At the ML-r2SCAN meta-GGA level, Sn₂AuLi₂ [I4₁/amd] shows a transverse elastic wave velocity v_t of 1.85 km s⁻¹.